Machine-learning estimates for possibly hypothetical materials.

## amorphous tantalum bismuth aluminum oxide (Bi/(Ta+Bi+Al) = 0.3, Al/(Ta+Bi+Al) = 0.1)
ML-r2SCAN with HSE06's shift results
remark: a learned potential made the glass; this method failed a lab check
predicted Tauc gap: 4.29 eV

## a-Al-Ga-O (cation ratio Al:Ga = 84:16)
ML-r2SCAN with HSE06's shift results
remark: a learned potential made the glass; this method failed a lab check
predicted Tauc gap: 4.83 eV